# Values estimated by a neural network for real and hypothetical materials (not calculations)

With ML-r²SCAN, we obtain for Cs4GeTe4 in P41212, no. 92 an electronic part of the relative permittivity at the r²SCAN level of 4.34.
With ML-HSE06, we obtain for Li2MnSiSe4 in Pmn21 an electronic dielectric constant of 4.75.
With ML-HSE06, we obtain for FeScIn2O6 in R3 an electronic dielectric constant of 4.47.
With ML-HSE06, we obtain for Ag3FeP2O8 in C2/m, no. 12 an electronic dielectric constant of 3.88.
With ML-HSE06, we obtain for RbNaV4P2H2O13 in P-1 an electronic dielectric constant of 3.07.
With ML-r²SCAN, we obtain for Ni5Al6Ti4Ca6O28 in P-1, no. 2 an electronic dielectric constant of 4.05.
With ML-r2SCAN and r2SCAN+rVV10, we obtain for ordered Bi2Se0.5S2.5 in C2/m, no. 12 an electronic dielectric constant of 15.6.
Calculations on AgH5C6SN2O2 in P21/c, no. 14 with ML-r²SCAN yield an electronic part of the relative permittivity at the r²SCAN level of 3.35.
With ML-r²SCAN, we obtain for Bi3Sr8SbTe2 in C2, no. 5 an electronic part of the relative permittivity at the r²SCAN level of 8.4.
Calculations on the magnesium silver iron fluoride MgAgFeF6 in P63, no. 173 with ML-r²SCAN yield an electronic dielectric constant of 2.60.
With ML-r²SCAN, we obtain for the sodium magnesium zinc arsenide Na2MgZn2As4 in Pm, no. 6 an electronic dielectric constant of 11.2.
Calculations on DyVO4 in P-1 with ML-r²SCAN yield an electronic dielectric constant of 4.17.